formula & symmetry & case & functional & remark & result \\
\hline
Mg2OPo & I-42d & - & ML-DFT-r2SCAN & - & bulk elastic modulus 56 GPa \\
HfGa3 on 6H-SiC(0001) & - & - & ML-r²SCAN with HSE06 band edges & this method failed a lab check & E$_c$ − E$_F$ at the interface 0.94 eV \\
Mg5Te4S & Imm2 & - & ML-r²SCAN+rVV10 & - & isotope-pure κ$_{ph}$ at room temperature, averaged over directions (BTE, r2SCAN) 7.7 W/(m K) \\
amorphous Ge$_{39}$Sb$_3$Te$_{33}$Se$_{25}$ & - & - & an ML model of a learned potential & - & mass density ρ$_m$ 5.01 g/cm³ \\
Re on AlSb(110) & - & - & ML-DFT-r2SCAN & - & areal energy density of the interface 1.35 J m-2 \\
P-3m1 MgCl2(0001) on Fd-3m Si(111), fit 2 & - & - & ML-r²SCAN+rVV10 with HSE06 band edges & - & ΔE$_v$ (film relative to the substrate) -3.90 eV \\
amorphous Ni$_{57}$Fe$_{34}$B$_9$ & - & - & ML-DFT-r2SCAN & a learned potential made the glass; the modulus is about 15% above a fully relaxed glass's & Young's modulus 134 GPa \\
tetragonal ZnZrGe & I4/mmm & (110) slab & an ML model of the study of adsorption in HSE06+D4 (starting from r²SCAN's structures) & - & sulfur adsorption energy E$_{ads}$ at the HSE06-D4 level -1.91 eV \\
Li2GeO3 & C2/c & - & ML-r²SCAN+rVV10 & - & shear elastic modulus 91 GPa \\
trigonal Ti$_2$ZrBa$_3$O$_9$ & P$\bar{3}$m1 & - & ML-DFT-r2SCAN & - & electron effective mass m* 0.81 m_e \\
tetragonal Au$_3$CuCa & I4mm & (114) slab & ML-DFT-r2SCAN & - & work function Φ 4.02 eV \\
amorphous (SiO$_2$)$_{0.639}$(La$_2$O$_3$)$_{0.197}$(Al$_2$O$_3$)$_{0.136}$(Ta$_2$O$_5$)$_{0.027}$ & - & - & ML-DFT-r2SCAN & a learned potential made the glass & estimated band gap including tail states 4.40 eV \\
hexagonal BeS & P6$_3$mc & - & ML-HSE06+D3 & - & estimated E$_g$ 4.55 eV \\
rhombohedral Zn$_4$CdSe$_5$ & R3m & In atom occupying a Cd lattice site (InCd) & ML-r²SCAN with HSE06 band edges & further charges may be stable & (0/+) defect level above the top of the valence band 1.91 eV \\
orthorhombic Ta$_2$BN & Cmcm & - & ML-DFT-PBEsol & - & shear elastic modulus 198 GPa \\
AlAs/Hg$_{0.1875}$Zn$_{0.8125}$Se$_{0.8125}$Te$_{0.1875}$, (001) orientation, at the in-plane lattice constant of InP & - & - & ML-HSE06 + spin-orbit coupling & this method failed a lab check & ΔE$_c$ (second layer relative to the first layer) -0.45 eV \\
Be2Al2Zn6Se8S3 & C2 & - & ML-DFT-r2SCAN & - & ε$_{elec}$ from r2SCAN 5.78 \\
In$_x$Ga$_{1-x}$As (x = 0.375)/Cd$_{0.1875}$Mg$_{0.8125}$S$_{0.75}$Te$_{0.25}$, (001) orientation, at the in-plane lattice constant of GaAs & - & - & ML-HSE06 + spin-orbit coupling & this method failed a lab check & ΔE$_v$ (first layer relative to the second layer) 1.13 eV \\
Si0.46875Ge0.53125/In0.1875Al0.8125As0.9375Sb0.0625 on InAs(001) & - & - & ML-HSE06 + spin-orbit coupling & this method failed a lab check & ΔE$_v$ (first layer relative to the second layer) 0.63 eV \\
Nb$_3$Au on top of β-Ga$_2$O$_3$(100) & - & - & ML-r²SCAN with HSE06 band edges & this method failed a lab check & E$_c$ − E$_F$ at the interface 0.26 eV \\
orthorhombic Be$_4$Sn$_2$O$_{10}$ & Pnma & - & ML-DFT-r2SCAN & - & isotope-pure κ$_{ph}$ at room temperature, averaged over directions (BTE, r2SCAN) 12.2 W/(m K) \\
monoclinic InFeO$_4$ & C2/m & Fe_In + In_Fe antisite pair, charge: 0 & ML-r²SCAN+U & - & antisite pair formation energy (nearby sites) 0.61 eV \\
orthorhombic Au$_5$Co$_8$Al$_5$Mg & Pbcm & - & ML-DFT-r2SCAN & - & bulk elastic modulus 146 GPa \\
orthorhombic CuNiMg$_2$Ge$_2$ & Ibam & - & ML-DFT-r2SCAN & - & intraband plasma frequency 5.12 eV \\
monoclinic RuTiH & P2$_1$/c & - & ML-r²SCAN+rVV10 & - & E$_{form}$ -0.51 eV atom⁻¹ \\
amorphous Al$_{0.65}$Ta$_{0.35}$O$_{1.345}$N$_{0.336}$ & - & - & ML-DFT-r2SCAN & a learned potential made the glass & E$_{form}$ -2.61 eV atom⁻¹ \\
orthorhombic Zn$_4$Y$_8$Ba$_5$O$_{21}$ & P222 & - & ML-DFT-HSE06 & - & high-frequency dielectric constant 3.82 \\
tetragonal WCaSr$_2$O$_6$ & - & (112) slab, from the bulk band edges & ML-DFT-r2SCAN & - & ionisation energy 6.32 eV \\
MoSi2 on H-terminated diamond(001) & - & - & ML-DFT-r2SCAN & - & areal energy density of the interface 2.54 J m-2 \\
monoclinic Pt$_5$Zn$_{10}$Zr$_{16}$ & C2/m & - & ML-DFT-r2SCAN & - & estimated E$_g$ 0.00 eV \\
cubic Rb$_2$SbBr$_6$ & Fm$\bar{3}$m & - & ML-HSEsol & - & estimated E$_g$ 0.06 eV \\
La$_x$Bi$_{1-x}$ScO$_3$ (x = 0.5)/CaSnO$_3$, (001) orientation, at the in-plane lattice constant of Ba$_{0.5}$Pb$_{0.5}$Zr$_{0.5}$Sn$_{0.5}$O$_3$ & - & - & an ML model of a dielectric-dependent hybrid + spin-orbit coupling & this method failed a lab check & ΔE$_c$ (second layer relative to the first layer) -0.90 eV \\